# Estimates from a network trained on simulations for real and hypothetical materials (not first-principles results)

## CsNaIn2O4 in R-3m, Na and In on each other's sites, charge: 0
ML-DFT (r2SCAN) results
E_f (close antisite pair): 1.22 eV

## Ti2NbMn2 in Cmcm, Ti and Nb on each other's sites, charge: 0
ML-DFT (r2SCAN) results
E_f (close antisite pair): -0.09 eV

## CaY8Mn7O24 in No. 2, Y and Mn on each other's sites, charge: 0
ML-r²SCAN+U results
E_f (close antisite pair): 1.78 eV

## ordered GaSb0.75P0.25 in No. 215, P and Sb on each other's sites, charge: 0
ML-r²SCAN+rVV10 results
E_f (close antisite pair): -0.16 eV

## MgMoO4 in P-1, Mo and Mg on each other's sites, charge: 0
ML-DFT (r2SCAN) results
E_f (close antisite pair): 4.28 eV

## Co9Ga2Mo in No. 123, Mo and Co on each other's sites, charge: 0
ML-DFT (r2SCAN) results
E_f (close antisite pair): 0.34 eV

## BiP2 in No. 205, P and Bi on each other's sites, charge: 0
ML-DFT (r2SCAN) results
E_f (close antisite pair): 1.22 eV

## Y3ZnSi2 in No. 62, Zn and Y on each other's sites, charge: 0
ML-DFT (r2SCAN) results
E_f (close antisite pair): 2.93 eV

## Sc3Cu2Nb7 in No. 166, Nb and Cu on each other's sites, charge: 0
ML-DFT (r2SCAN) results
E_f (close antisite pair): 0.49 eV

## C9H18N2O3S in No. 2, S and N on each other's sites, charge: 0
ML-DFT (r2SCAN) results
E_f (close antisite pair): 1.94 eV

## Mn4Ti2P5 in Ibam, Mn and Ti on each other's sites, charge: 0
ML-DFT (r2SCAN) results
E_f (close antisite pair): 0.91 eV

## FeCa6Al5 in No. 65, Al and Fe on each other's sites, charge: 0
ML-DFT (r2SCAN) results
E_f (close antisite pair): 0.00 eV

## CoMnO2 in No. 174, Co and Mn on each other's sites, charge: 0
ML-r²SCAN+U results
E_f (close antisite pair): 0.32 eV

## NaTaO3 in R3c, Na and Ta on each other's sites, charge: 0
ML-DFT (r2SCAN) results
E_f (close antisite pair): 3.59 eV

## C4H5N9Zn in No. 14, H and Zn on each other's sites, charge: 0
ML-DFT (r2SCAN) results
E_f (close antisite pair): 1.37 eV

## CaV2O6 in No. 115, V and Ca on each other's sites, charge: 0
ML-r²SCAN+U results
E_f (close antisite pair): 3.56 eV

## Ca2GdNb2SbO11 in No. 7, Sb and Gd on each other's sites, charge: 0
ML-DFT (r2SCAN) results
E_f (close antisite pair): 1.95 eV

## BaSrPdSi in No. 160, Ba and Pd on each other's sites, charge: 0
ML-DFT (r2SCAN) results
E_f (close antisite pair): 3.09 eV

## YZnInTe3 in No. 11, In and Zn on each other's sites, charge: 0
ML-DFT (r2SCAN) results
E_f (close antisite pair): 1.07 eV

## Sr2ScZn3Sn4 in No. 115, Sn and Sc on each other's sites, charge: 0
ML-DFT (r2SCAN) results
E_f (close antisite pair): 0.95 eV

## WS2 in Pnnm, W and S on each other's sites, charge: 0
ML-DFT (r2SCAN) results
E_f (close antisite pair): 9.89 eV

## AlWMn4 in No. 164, Al and W on each other's sites, charge: 0
ML-DFT (r2SCAN) results
E_f (close antisite pair): 0.30 eV

## Ti2AlO in No. 160, Al and Ti on each other's sites, charge: 0
ML-DFT (r2SCAN) results
E_f (close antisite pair): 1.71 eV

## CsNpBS4 in No. 11, Cs and B on each other's sites, charge: 0
ML-DFT (r2SCAN) results
E_f (close antisite pair): 4.84 eV

## VCrAl in I4mm, V and Al on each other's sites, charge: 0
ML-DFT (r2SCAN) results
E_f (close antisite pair): 0.94 eV

## CdAlBiTe in No. 160, Al and Cd on each other's sites, charge: 0
ML-r²SCAN+rVV10 results
E_f (close antisite pair): 0.36 eV

## Mg3Al7 in No. 229, Al and Mg on each other's sites, charge: 0
ML-DFT (r2SCAN) results
E_f (close antisite pair): 0.45 eV

## MnGe53 in F-43m, Ge and Mn on each other's sites, charge: 0
ML-DFT (r2SCAN) results
E_f (close antisite pair): 1.01 eV

## TiNbVIr in No. 216, V and Ir on each other's sites, charge: 0
ML-DFT (r2SCAN) results
E_f (close antisite pair): 0.26 eV

## Mg3Au in No. 194, Mg and Au on each other's sites, charge: 0
ML-DFT (r2SCAN) results
E_f (close antisite pair): 1.73 eV

## NbAs in No. 187, As and Nb on each other's sites, charge: 0
ML-DFT (r2SCAN) results
E_f (close antisite pair): 6.90 eV

## CuOCN in No. 160, N and O on each other's sites, charge: 0
ML-DFT (r2SCAN) results
E_f (close antisite pair): 0.67 eV